Crystal; Theory; Remark; Result
amorphous Ga0.52La0.48O1.265N0.156; an ML model of a learned potential; -; mass per unit volume 5.3 g cm⁻³
amorphous Al69Te24La7 oxide; ML-r2SCAN with HSE06's shift; "a learned potential made the glass; this method failed a lab check"; estimated optical band gap Eg from the Tauc plot 4.3 eV